Crystal & Theory & Remark & Result \\
\hline
Cu$_2$GeSe$_3$(010)/Ba$_2$TiO$_4$(10-1) heterojunction & ML-r²SCAN+rVV10 with HSE06 band edges & - & CBM of Cu$_2$GeSe$_3$ relative to Ba$_2$TiO$_4$ -2.40 eV \\
cubic ZnS(100)/CuBSe$_2$(101) heterojunction & ML-r²SCAN+rVV10 with HSE06 band edges & - & CBM of ZnS relative to CuBSe$_2$ -0.16 eV \\
P63/mmc InGaO3(0001) on I4/mmm Ba4As2O(001), fit 2 & ML-r²SCAN+rVV10 with HSE06 band edges & - & CBM of InGaO$_3$ relative to Ba$_4$As$_2$O -1.58 eV \\
BAs(111)A/hexagonal CdSe(10-10) heterojunction & ML-r²SCAN+rVV10 with HSE06 band edges & - & CBM of BAs relative to CdSe 1.26 eV \\
AlGaN$_2$(010) [wurtzite (10-10)]/Ge$_2$Sb$_2$Te$_5$(0001) heterojunction & ML-r²SCAN+rVV10 with HSE06 band edges & - & CBM of AlGaN$_2$ relative to Ge$_2$Sb$_2$Te$_5$ 2.41 eV \\
Fddd SrN6(011) on F-43m AlAs(100), fit 2 & ML-r²SCAN+rVV10 with HSE06 band edges & - & CBM of SrN$_6$ relative to AlAs 0.38 eV \\
ZnTe(110)/RbYS$_2$(10-14) heterojunction & ML-r²SCAN+rVV10 with HSE06 band edges & - & CBM of ZnTe relative to RbYS$_2$ -0.11 eV \\
tetragonal HfO$_2$(100)/Zn$_3$Mo$_2$O$_9$(001) heterojunction & ML-r²SCAN+rVV10 with HSE06 band edges & - & CBM of HfO$_2$ relative to Zn$_3$Mo$_2$O$_9$ 1.75 eV \\
R-3m KLaTe2(10-11) on P-3m1 HfS2(0001) & ML-r²SCAN+rVV10 with HSE06 band edges & - & CBM of KLaTe$_2$ relative to HfS$_2$ 1.57 eV \\
monoclinic Al$_2$O$_3$(100)/ZnGeP$_2$(110) heterojunction & ML-r²SCAN+rVV10 with HSE06 band edges & - & CBM of Al$_2$O$_3$ relative to ZnGeP$_2$ 2.58 eV \\
BiGaO$_3$(100)/rhombohedral LaAlO$_3$(0001) heterojunction, fit 2 & ML-r²SCAN+rVV10 with HSE06 band edges & - & CBM of BiGaO$_3$ relative to LaAlO$_3$ -1.34 eV \\
I-4 ZnGa2S4(100) on F-43m TmNiSb(110) & ML-r²SCAN+rVV10 with HSE06 band edges & 4f levels left out & CBM of ZnGa$_2$S$_4$ relative to TmNiSb 1.11 eV \\
SrMg$_2$Sb$_2$(0001)/rhombohedral Al$_2$O$_3$(01-12) heterojunction, fit 2 & ML-r²SCAN+rVV10 with HSE06 band edges & - & CBM of SrMg$_2$Sb$_2$ relative to Al$_2$O$_3$ -2.51 eV \\
Cmc21 Y3GaO6(110) on Pm-3m ScF3(110), fit 2 & ML-r²SCAN+rVV10 with HSE06 band edges & - & CBM of Y$_3$GaO$_6$ relative to ScF$_3$ 0.03 eV \\
Xe(100)/CuGaSe$_2$(110) heterojunction & ML-r²SCAN+rVV10 with HSE06 band edges & - & CBM of Xe relative to CuGaSe$_2$ 3.08 eV \\
CuAlSe$_2$(103)/SrIn$_2$O$_4$(100) heterojunction & ML-r²SCAN+rVV10 with HSE06 band edges & - & CBM of CuAlSe$_2$ relative to SrIn$_2$O$_4$ 1.05 eV \\